These calculated values have been blurred a little, so none is exact.

Question: For Cu_i at the In<sub>0.5</sub>Ga<sub>0.5</sub>P/GaAs(001) heterointerface (1.56×10¹⁴ per cm²), what is the interface segregation energy with respect to a bulk-like site in GaAs in approximate r2SCAN? Answer: -0.19 eV.
Applied to Cl_i at the AlN/GaN(0001) heterointerface (2.85×10¹⁴ per cm²), approximate r2SCAN gives the interface segregation energy with respect to a bulk-like site in AlN as about -0.5 eV.
The predicted p-type SBH for hexagonal V<sub>2</sub>AlC(0001)/tetragonal CsAuCl<sub>3</sub>(112) (remark: this method failed a lab check: a barrier's change between two metals on one substrate), using approximate r²SCAN+rVV10 with HSE06 band edges, is about 0.96 eV.
Here the E(impurity at interface) − E(impurity in bulk Si) for Li as an interstitial at the interface of Si0.75Ge0.25 on Si(110) (1.19×10¹⁴ per cm²) (remark: the alloy is an ordered stand-in) is given by approximate r2SCAN as about 0.0 eV.
Going by approximate HSE06, the 3D migration barrier for V<sub>O</sub>-mediated S<sub>O</sub> diffusion in corundum Al<sub>2</sub>O<sub>3</sub> (q=+2) should be 2.3 eV.
The approximate HSE06 functional places the 3D migration barrier for Na hopping between interstitial positions in zinc-blende CdTe (q=+1) at about 0.17 eV.
For the 2D heterostructure MgPSe<sub>3</sub>/WSi<sub>2</sub>N<sub>4</sub>, approximate r²SCAN+rVV10 with HSE06 band edges gives the CBM of the top layer relative to the bottom layer as about -0.7 eV.
When tetragonal La<sub>2</sub>O<sub>2</sub>Te(103) with a cubic TiPtGe(110) overlayer is treated with approximate r²SCAN+rVV10 with HSE06 band edges, the CBM of the film relative to the substrate is about 0.38 eV.
At the approximate r²SCAN+rVV10 with HSE06 band edges level, the CBM of the film relative to the substrate for Ia-3 In2O3(100) on Pnna GeAsSe(001) is about -1.34 eV.
Turning to CsCl-type ErMg(100) with a rhombohedral PdCoO<sub>2</sub>(01-12) overlayer, the approximate r²SCAN+rVV10 work of separation amounts to about 3.39 J m⁻².
Entry for substitutional Sb on Si site 1 of plane 1, with 4 Si nearest neighbors, in sample 1 of an amorphous Pt<sub>0.50</sub>Si<sub>0.50</sub> contact to Si: approximate r²SCAN (VASP, unrelaxed, k points: 4, spin orbit: False) change in electron Schottky barrier height = about -0.3 eV.
